These calculated values have been blurred a little, so none is exact

approximate HSE gives Si_Hf-N_O in polar orthorhombic hafnium oxide (space group No. 29) a pairing energy (energy released on pairing) for neutral pair from neutral constituents of 1.04 eV.
approximate HSE gives Be_i-Li_Ga in wurtzite gallium nitride (space group No. 186) (remark: Li_Ga–Be_i can rearrange into a lower defect) a pairing energy (energy released on pairing) for Li_Ga′ + Be_i^•• → (Li_Ga–Be_i)^• of 2.53 eV.
approximate HSE gives Y_Zr-Nb_Zr in monoclinic zirconia a pairing energy (energy released on pairing) for Nb_Zr′ + Y_Zr′ → (Nb_Zr–Y_Zr)′′ of -0.03 eV.
approximate HSE gives O_i-Si_C in 4H-silicon carbide (space group No. 186) a pairing energy (energy released on pairing) for neutral pair from neutral constituents of 0.79 eV.